Machine-learning estimates, not calculations

ML-predicted r2SCAN+rVV10 predicts that Fm-3m YSe(100) on I41/amd HfSiO4(110) (remark: this method failed a lab check: work of separation) has a work per unit area to separate the interface into two free surfaces of 0.76 J m-2.
ML-predicted r2SCAN+rVV10 predicts that P63/mmc Ti2AlN(0001) on Pnma HfSi(001) has a work per unit area to separate the interface into two free surfaces of 3.74 J m-2.
ML-predicted r2SCAN+rVV10 gives the cubic NbN (100)/hexagonal Ti₂AlC (0001) interface a work per unit area to separate the interface into two free surfaces of 3.87 J m-2.
ML-predicted r2SCAN+rVV10 gives the body-centered tetragonal In (101)/cubic CaO (100) interface (remark: this method failed a lab check: work of separation) a work per unit area to separate the interface into two free surfaces of 0.6 J m-2.
ML-predicted r2SCAN+rVV10 gives the hexagonal Tm (0001)/cubic TaN (100) interface a work per unit area to separate the interface into two free surfaces of 3.02 J m-2.
ML-predicted r2SCAN+rVV10 predicts that P6/mmm AlB2(0001) on P63/mmc Ta2AlC(0001) has a work per unit area to separate the interface into two free surfaces of 6.4 J m-2.
ML-predicted r2SCAN+rVV10 predicts that Fm-3m K2Se(111) on Fm-3m KH(100) has a work per unit area to separate the interface into two free surfaces of 0.25 J m-2.
ML-predicted r2SCAN+rVV10 predicts that the chalcopyrite MgGeAs₂ (100)/cubic CaS (100) interface has a work per unit area to separate the interface into two free surfaces of 0.74 J m-2.